Approximate values from a learned model for materials that may not exist.

Q: What does ML-r2SCAN+rVV10 give for melt-quenched amorphous Ta–La–Zr–O (21.7 at.% Ta, 4.9 at.% La, 4 at.% Zr and 69.5 at.% O) (remark: a learned potential made the glass)?
A: The density is 7.29 g cm⁻³.

Task: estimate the ML-r2SCAN+rVV10 result for melt-quenched amorphous SnAsS (atomic ratio Sn:As:S = 9:52:39) (remark: a learned potential made the glass).
Answer: density 3.97 g cm⁻³

Task: estimate the ML-r2SCAN+rVV10 result for amorphous Sn51Ga31Hf18 oxide (remark: a learned potential made the glass).
Answer: density 6.81 g cm⁻³

Q: What does ML-r2SCAN+rVV10 give for amorphous Zn65As35 oxide (remark: a learned potential made the glass)?
A: The density is 5.06 g cm⁻³.

Q: What does ML-r2SCAN+rVV10 give for melt-quenched amorphous Zr–Si–O (31.7 at.% Zr, 1.7 at.% Si and 66.7 at.% O) (remark: a learned potential made the glass)?
A: The density is 5.37 g cm⁻³.

Q: What does ML-r²SCAN give for a-FeCoMg (atomic ratio Fe:Co:Mg = 72:16:12) (remark: a learned potential made the glass)?
A: The density is 6.92 g cm⁻³.

Task: estimate the ML-r2SCAN+rVV10 result for melt-quenched amorphous Si–La–O–N (31.4 at.% Si, 9.9 at.% La, 20.5 at.% O and 38.1 at.% N) (remark: a learned potential made the glass).
Answer: density 3.99 g cm⁻³

Task: estimate the ML-r2SCAN+rVV10 result for amorphous Ta74Y17Zr9 oxide (remark: a learned potential made the glass).
Answer: density 7.24 g cm⁻³

Task: estimate the ML-r2SCAN+rVV10 result for melt-quenched amorphous Zn–Hf–Sn–O (17.2 at.% Zn, 12.9 at.% Hf, 9 at.% Sn and 60.9 at.% O) (remark: a learned potential made the glass).
Answer: density 7.37 g cm⁻³

Task: estimate the ML-r2SCAN+rVV10 result for melt-quenched amorphous Al–Ca–Na–Hf–O (16.4 at.% Al, 11.9 at.% Ca, 8.4 at.% Na, 7.5 at.% Hf and 55.8 at.% O) (remark: a learned potential made the glass).
Answer: density 4.15 g cm⁻³

Q: What does ML-r2SCAN+rVV10 give for amorphous Te57Bi31Mo12 oxide (remark: a learned potential made the glass)?
A: The density is 6.51 g cm⁻³.

Q: What does ML-r2SCAN+rVV10 give for amorphous Nb37Y36Si20B7 oxide (remark: a learned potential made the glass)?
A: The density is 4.39 g cm⁻³.

Task: estimate the ML-r2SCAN+rVV10 result for melt-quenched amorphous P–Hf–O (27.83 at.% P, 0.86 at.% Hf and 71.31 at.% O) (remark: a learned potential made the glass).
Answer: density 2.67 g cm⁻³

Task: estimate the ML-r²SCAN result for melt-quenched amorphous NiPN (atomic ratio Ni:P:N = 72:4:24) (remark: a learned potential made the glass).
Answer: density 7.55 g cm⁻³

Task: estimate the ML-r²SCAN result for a-CoNbZrB (atomic ratio Co:Nb:Zr:B = 61:9:7:23) (remark: a learned potential made the glass).
Answer: density 8.11 g cm⁻³

Task: estimate the ML-r2SCAN+rVV10 result for melt-quenched amorphous Sn–Ge–W–O (19.7 at.% Sn, 9.7 at.% Ge, 2.9 at.% W and 67.6 at.% O) (remark: a learned potential made the glass).
Answer: density 5.84 g cm⁻³

Q: What does ML-r2SCAN+rVV10 give for amorphous Si54Al46 oxynitride with 32% N (remark: a learned potential made the glass)?
A: The density is 2.87 g cm⁻³.

Task: estimate the ML-r2SCAN+rVV10 result for melt-quenched amorphous Y–Hf–O–N (26.3 at.% Y, 16.8 at.% Hf, 24.5 at.% O and 32.4 at.% N) (remark: a learned potential made the glass).
Answer: density 6.90 g cm⁻³

Task: estimate the ML-r²SCAN result for a-LaZnB (atomic ratio La:Zn:B = 76:9:15) (remark: a learned potential made the glass).
Answer: density 6.08 g cm⁻³

Task: estimate the ML-r²SCAN result for a-CoNiZrAl (atomic ratio Co:Ni:Zr:Al = 63:24:10:3) (remark: a learned potential made the glass).
Answer: density 8.46 g cm⁻³

Task: estimate the ML-r2SCAN+rVV10 result for amorphous Al66Si20Zr14 oxide (remark: a learned potential made the glass).
Answer: density 3.37 g cm⁻³

Q: What does ML-r2SCAN+rVV10 give for melt-quenched amorphous Hf–Nb–Si–O (20.4 at.% Hf, 8.6 at.% Nb, 2.9 at.% Si and 68.1 at.% O) (remark: a learned potential made the glass)?
A: The density is 7.29 g cm⁻³.

Task: estimate the ML-r2SCAN+rVV10 result for amorphous Si49B44Al7 oxynitride with 89% N (remark: a learned potential made the glass).
Answer: density 2.75 g cm⁻³

Task: estimate the ML-r²SCAN result for a-FeCoB (atomic ratio Fe:Co:B = 73:7:20) (remark: a learned potential made the glass).
Answer: density 7.44 g cm⁻³